Machine-learning estimates, not calculations

## interface between lanthanum(001) and platinum silicide (210)
ML-r²SCAN+rVV10 results
remark: this method has passed no lab check, and failed one on pairs that react
work of separation (WoS): 3.18 J/m2

## molybdenum disulfide (0001) (R3m) on top of aluminum phosphide (100) (F4̄3m)
ML-r²SCAN+rVV10 results
work of interfacial separation: 0.34 J/m2

## silicon(111) (Fd3̄m) on top of strontium nitride iodide (0001) (R3̄m)
ML-r²SCAN+rVV10 results
work of interfacial separation: 0.54 J/m2

## zirconium nitride (100) (Fm3̄m) on top of rhodium silicide (100) (P2₁3)
ML-r²SCAN+rVV10 results
work of interfacial separation: 2.65 J/m2

## I4/mcm Zr2Ni(110) on P63/mmc Nb2AlC(0001)
ML-r²SCAN+rVV10 results
work of interfacial separation: 4.37 J/m2

## YMg(100) (Pm3̄m) on top of indium arsenide (100) (F4̄3m)
ML-r²SCAN+rVV10 results
remark: this method failed a lab check: work of separation
work of interfacial separation: 2.96 J/m2

## Fdd2 Y3Ge5(001) on F-43m ZnS(110)
ML-r²SCAN+rVV10 results
remark: this method failed a lab check: work of separation
work of interfacial separation: 0.77 J/m2

## Ta₅B₆(010) (Cmmm) on top of HgCdTe₂(001) (P4̄m2) [zincblende (100)]
ML-r²SCAN+rVV10 results
remark: this method failed a lab check: work of separation
work of interfacial separation: 1.45 J/m2